Estimated by a model fitted to DFT

cubic BAs, interstitial Li beside a Cu_i interstitial by estimated HSE06 → binding energy, neutral complex from neutral partners 1.17 eV